Surrogate-model predictions

Task: estimate the ML-predicted r2SCAN+rVV10 result for Pm3̄m CsAu (100) grown on F4̄3m CdSe (100).
Answer: ideal work of separation 1.2 J/m^2